Values estimated by a neural network for materials that may not exist (not first-principles results)

Formula, Space group, Method, Remark, Result
Pt3Sn(111) on BiOCl(001) (matlockite structure), -, ML-r2SCAN+rVV10 with HSE06 band edges, -, Schottky barrier Φn 0.4 eV
KBa3GeSe3, "I-43m, #217", ML-r²SCAN, -, shear modulus μ 15 GPa
Ra2AmPaCo4O12, "C2/c, #15", ML-HSE, -, estimated band gap 2.2 eV
a-(SiO2)0.693(Nb2O5)0.307, -, ML-r2SCAN+rVV10, a learned potential made the glass, material density 3.1 g/cm3